Surrogate-model predictions for materials that may not exist (not first-principles results).

At the ML model of a dielectric-dependent hybrid + SOC level, the β-Ga1.5Al0.5O3–β-Al0.5In0.25Ga1.25O3 heterointerface on β-AlIn0.5Ga0.5O3(−201) (remark: this method failed a lab check) shows a conduction band offset of the second layer with respect to the first layer of -0.01 eV.
According to an ML model of a dielectric-dependent hybrid + SOC, SrZrO3/LaAl0.5Y0.5O3 on Ba0.5Pb0.5TiO3(001) (remark: this method failed a lab check) has a conduction band offset of the second layer with respect to the first layer of 1.30 eV.
According to an ML model of a dielectric-dependent hybrid + SOC, the Ba0.5Sr0.5Hf0.75Ti0.25O3–lead hafnate heterointerface on KTaO3(001) (remark: this method failed a lab check) has a conduction band offset of the second layer with respect to the first layer of -0.64 eV.
At the ML model of a dielectric-dependent hybrid + SOC level, the LaSc0.25Ga0.75O3–yttrium scandate heterointerface on SrTiO3(001) (remark: this method failed a lab check) shows a conduction band offset of the second layer with respect to the first layer of 0.33 eV.
According to an ML model of a dielectric-dependent hybrid + SOC, PbHf0.25Ge0.75O3/NaTa0.5Sb0.5O3 on LSAT(001) (remark: this method failed a lab check) has a conduction band offset of the second layer with respect to the first layer of 0.87 eV.
According to an ML model of a dielectric-dependent hybrid + SOC, the SrTi0.5Sn0.5O3–lanthanum scandate heterointerface on SrTiO3(001) (remark: this method failed a lab check) has a conduction band offset of the second layer with respect to the first layer of 1.30 eV.
According to an ML model of a dielectric-dependent hybrid + SOC, the β-Al1.25In0.25Ga0.5O3–β-Ga1.5Al0.5O3 heterointerface on β-Al0.25Ga1.75O3(001) (remark: this method failed a lab check) has a conduction band offset of the second layer with respect to the first layer of -0.27 eV.
At the ML model of a dielectric-dependent hybrid + SOC level, the Ag0.5K0.5TaO3–strontium stannate heterointerface on AgTaO3(001) (remark: this method failed a lab check) shows a conduction band offset of the second layer with respect to the first layer of 0.26 eV.
According to an ML model of a dielectric-dependent hybrid + SOC, the silver niobate–Ag0.5K0.5TaO3 heterointerface on SrZrO3(001) (remark: this method failed a lab check) has a conduction band offset of the second layer with respect to the first layer of 0.73 eV.
According to an ML model of a dielectric-dependent hybrid + SOC, the lanthanum scandate–LaLu0.5Al0.5O3 heterointerface on GdScO3(001) (remark: this method failed a lab check) has a conduction band offset of the second layer with respect to the first layer of 0.48 eV.
At the ML model of a dielectric-dependent hybrid + SOC level, the Bi0.5La0.5LuO3–strontium stannate heterointerface on SrTiO3(001) (remark: this method failed a lab check) shows a conduction band offset of the second layer with respect to the first layer of -1.05 eV.
At the ML model of a dielectric-dependent hybrid + SOC level, the strontium hafnate–potassium tantalate heterointerface on PbHf0.75Ti0.25O3(001) (remark: this method failed a lab check) shows a conduction band offset of the second layer with respect to the first layer of -2.39 eV.
According to an ML model of a dielectric-dependent hybrid + SOC, the PbTi0.5Zr0.5O3–AgSb0.75Ta0.25O3 heterointerface on La0.5Bi0.5InO3(001) (remark: this method failed a lab check) has a conduction band offset of the second layer with respect to the first layer of -1.66 eV.
According to an ML model of a dielectric-dependent hybrid + SOC, the potassium niobate–Y0.5Bi0.5Al0.25Lu0.75O3 heterointerface on SrTiO3(001) (remark: this method failed a lab check) has a conduction band offset of the second layer with respect to the first layer of 2.30 eV.
At the ML model of a dielectric-dependent hybrid + SOC level, the NaSb0.25Nb0.75O3–silver niobate heterointerface on KNbO3(001) (remark: this method failed a lab check) shows a conduction band offset of the second layer with respect to the first layer of -0.29 eV.
At the ML model of a dielectric-dependent hybrid + SOC level, the potassium niobate–Ag0.5K0.5TaO3 heterointerface on Ba0.5Pb0.5TiO3(001) (remark: this method failed a lab check) shows a conduction band offset of the second layer with respect to the first layer of 0.76 eV.
At the ML model of a dielectric-dependent hybrid + SOC level, β-Al0.25In0.5Ga1.25O3/β-Al1.25Ga0.75O3 on β-Al0.25Ga1.75O3(−201) (remark: this method failed a lab check) shows a conduction band offset of the second layer with respect to the first layer of 1.14 eV.
According to an ML model of a dielectric-dependent hybrid + SOC, the K0.5Ag0.5Ta0.75Nb0.25O3–calcium titanate heterointerface on SrTiO3(001) (remark: this method failed a lab check) has a conduction band offset of the second layer with respect to the first layer of 0.35 eV.
At the ML model of a dielectric-dependent hybrid + SOC level, the lanthanum aluminate–KSb0.25Nb0.75O3 heterointerface on SrTiO3(001) (remark: this method failed a lab check) shows a conduction band offset of the second layer with respect to the first layer of -2.37 eV.
According to an ML model of a dielectric-dependent hybrid + SOC, the lead metagermanate–LaSc0.5Al0.5O3 heterointerface on AgTaO3(001) (remark: this method failed a lab check) has a conduction band offset of the second layer with respect to the first layer of 3.95 eV.
At the ML model of a dielectric-dependent hybrid + SOC level, the β-AlGaO3–β-In0.5Al0.5GaO3 heterointerface on β-Al1.25In0.5Ga0.25O3(−201) (remark: this method failed a lab check) shows a conduction band offset of the second layer with respect to the first layer of -0.64 eV.
According to an ML model of a dielectric-dependent hybrid + SOC, the K0.5Ag0.5Nb0.75Sb0.25O3–strontium zirconate heterointerface on BiScO3(001) (remark: this method failed a lab check) has a conduction band offset of the second layer with respect to the first layer of 2.41 eV.
At the ML model of a dielectric-dependent hybrid + SOC level, the Ca0.5Ba0.5TiO3–LaY0.25Al0.75O3 heterointerface on SrTiO3(001) (remark: this method failed a lab check) shows a conduction band offset of the second layer with respect to the first layer of 2.70 eV.
At the ML model of a dielectric-dependent hybrid + SOC level, the lead zirconate–lanthanum scandate heterointerface on K0.5Ag0.5TaO3(001) (remark: this method failed a lab check) shows a conduction band offset of the second layer with respect to the first layer of 2.21 eV.
At the ML model of a dielectric-dependent hybrid + SOC level, the β-Al1.25In0.5Ga0.25O3–β-Lu2O3 heterointerface on β-Al1.25Ga0.75O3(010) (remark: this method failed a lab check) shows a conduction band offset of the second layer with respect to the first layer of 1.42 eV.
At the ML model of a dielectric-dependent hybrid + SOC level, β-In0.25Ga1.75O3/β-AlIn0.5Ga0.5O3 on β-Al1.25Ga0.75O3(010) (remark: this method failed a lab check) shows a conduction band offset of the second layer with respect to the first layer of 0.23 eV.
At the ML model of a dielectric-dependent hybrid + SOC level, the strontium stannate–LaIn0.25Sc0.75O3 heterointerface on Sr0.5Pb0.5TiO3(001) (remark: this method failed a lab check) shows a conduction band offset of the second layer with respect to the first layer of 2.68 eV.
According to an ML model of a dielectric-dependent hybrid + SOC, the Sr0.5Pb0.5Ti0.75Ge0.25O3–SrTi0.75Zr0.25O3 heterointerface on SrTiO3(001) (remark: this method failed a lab check) has a conduction band offset of the second layer with respect to the first layer of -0.02 eV.
According to an ML model of a dielectric-dependent hybrid + SOC, the LaSc0.5Al0.5O3–SrSn0.5Hf0.5O3 heterointerface on SrTiO3(001) (remark: this method failed a lab check) has a conduction band offset of the second layer with respect to the first layer of 0.00 eV.
According to an ML model of a dielectric-dependent hybrid + SOC, the potassium niobate–BaGe0.5Sn0.5O3 heterointerface on KTa0.25Sb0.75O3(001) (remark: this method failed a lab check) has a conduction band offset of the second layer with respect to the first layer of -1.00 eV.
According to an ML model of a dielectric-dependent hybrid + SOC, the silver tantalate–strontium titanate heterointerface on PbSnO3(001) (remark: this method failed a lab check) has a conduction band offset of the second layer with respect to the first layer of -0.19 eV.
At the ML model of a dielectric-dependent hybrid + SOC level, the β-In0.5Al1.5O3–β-Ga1.25Al0.75O3 heterointerface on β-Al1.5In0.25Ga0.25O3(−201) (remark: this method failed a lab check) shows a conduction band offset of the second layer with respect to the first layer of -0.35 eV.